To the reader: each result here is what a machine-learned model estimates the named functional would give, not a calculation or measurement. Some random noise has been added.

The short answer is that the ML-predicted HSE06 pairing energy for neutral defects (positive = bound) for the Bi_O–Al_i complex in cubic Y2O3 (Ia-3, no. 206) is 3.5 eV.
The value we adopt for the ML-predicted r2SCAN+rVV10 relaxed interfacial work of separation of the interface between RuAl(110) and β-gallia-structured Al₂O₃(100) containing a sheet density of 1.0e15 F atoms per cm² (remark: this method failed a lab check: a work of adhesion's change between two substrates) is 0.3 J/m².
The ML-predicted r2SCAN functional places the segregation energy (final minus initial energy as the dopant leaves the semiconductor interior for the best interface site) for Sn on a host lattice site at the interface between K and Si(111) (remark: an idealized interface) at -0.36 eV.
If you need the best-site segregation energy for substitutional N on the Ge site in the interfacial region of NiSi/Ge(001) (remark: an idealized interface), ML-predicted r2SCAN gives -2.19 eV.
[ML-predicted r2SCAN] The segregation energy (negative when the best interface site is more stable than a site inside the semiconductor) for interstitial O at the interface that Si(001) forms with a-Ta₀.₇Ga₀.₃O₂.₂ (remark: an idealized interface; a learned potential made the glass) is -0.2 eV.
The entry for the complex formed when one vanadium atom in an interstitial position joins a vacancy decorated with three Al on adjacent substitutional sites in germanium records the ML-predicted HSE06 interstitial detachment energy (cost of moving the added interstitial far from the cluster, all species neutral) as 2.71 eV.
For the interface segregation energy (lowest-energy interface site minus semiconductor bulk site) for an interstitial Ag atom located at the Ge(110)/Sc boundary (remark: an idealized interface), the ML-predicted r2SCAN value is about -2.6 eV.
For HfOs (relaxed from COD 1523505) on Si(110) with Li at an interstitial site at the interface (remark: an idealized interface), ML-predicted r2SCAN gives the segregation energy (dopant energy at the best interface site minus that inside the semiconductor) as -0.69 eV.
Using ML-predicted r2SCAN, we find that the segregation energy for La₅Si₃ on Si(001) with substitutional Mg at the interface (remark: an idealized interface) is -2.4 eV.
[ML-predicted HSE06] The pairing energy (neutral pair from neutral constituents, energy cost of separating the pair) for a complex of an interstitial hafnium atom and substitutional niobium (Hf(i)–Nb(Si)) in silicon-I is 1.7 eV.
For Al occupying one Si site at the buried interface of VCoSi-covered Si(111) (remark: an idealized interface), ML-predicted r2SCAN gives the interface segregation energy as -1.27 eV.
The table lists the ML-predicted r2SCAN relaxed film-substrate work of separation for Al(111) bonded to MgB-terminated MgB₂(101̄4) with P at 8.7 atoms per nm² in between (remark: not checked against measurements) as about 1.47 J/m².
